These calculated values have been blurred a little, so none is exact.

For the (0/2+) defect level above the top of the valence band of Ge_{Ga}-Sn_{Ga} in monoclinic gallium sesquioxide (remark: at or just beyond a band edge in HSE06), approximate DFT-r2SCAN yields about 3.56 eV.
Within approximate DFT-HSE06, the (1-/0) defect level above the top of the valence band for Be_{Ga}-Be_{Ga} in β-gallium sesquioxide (C2/m) comes to 0.7 eV.
Note that the approximate DFT-r2SCAN (0/1+) defect level above the top of the valence band for C_{Si}-N_{C} in 4H-carborundum (P63mc) is about 1.3 eV.
The short answer is that the approximate PBE0 (0/1+) defect level above the top of the valence band for N_{O}-Va_{O} in ferroelectric orthorhombic hafnium(IV) oxide (remark: a level of N_O–v_O may be missing) is 4.2 eV.
